A fitted model's guesses for materials that may not exist (not simulated directly)

We ran ML-r2SCAN on a-B₁₄W₅₈Zn₂₈ (remark: a learned potential made the glass) and found that its mass density (ρ) is 14.86 g/cm³.

We ran ML-r²SCAN+rVV10 on orthorhombic Rb₄Au₂BiSb (Amm2, orthorhombic) and found that its enthalpy of formation is -0.53 eV/atom.

When trigonal Mo₂In₂N₃ (P-3m1, trigonal) is calculated with ML-r2SCAN, the estimated VBM–CBM gap is 0.00 eV.

When triclinic C₁₁H₈ClBO₃ (P-1, triclinic) is calculated with ML-r²SCAN+rVV10, the estimated VBM–CBM gap is 2.96 eV.